At the ML-r2SCAN meta-GGA level, Ca2ZrIr3 in P63/mmc shows an elastic stiffness C44 of 28 GPa.

At the ML-r2SCAN meta-GGA level, Sr3BiS6 (strontium bismuth sulfide) in No. 14 shows an elastic stiffness C44 of 23 GPa.

At the ML-r2SCAN+U and HSE06 level, Sr2YCoO6 in I4/mmm shows an elastic stiffness C44 of 52 GPa.

At the ML-r2SCAN meta-GGA level, Co2Pt in Cmcm shows an elastic stiffness C44 of 111 GPa.

At the ML-r2SCAN meta-GGA level, Sc2LaRu3Si3 (scandium lanthanum ruthenium silicide) in No. 38 shows an elastic stiffness C44 of 77 GPa.

According to ML-r2SCAN meta-GGA, the Y-Hf-Th compound YHfTh17 in No. 160 has an elastic stiffness C44 of 37 GPa.

At the ML-r2SCAN meta-GGA level, the Rh-V-Hf compound Rh2VHf in No. 123 shows an elastic stiffness C44 of 90 GPa.

At the ML-r2SCAN meta-GGA level, LaNi2Al3 in P6/mmm shows an elastic stiffness C44 of 73 GPa.